Estimated by a model fitted to DFT

4H-SiC, B at a C site paired with a F atom occupying a C site by estimated HSE06 => binding energy (positive if they attract) (between neutral defects) 3.26 eV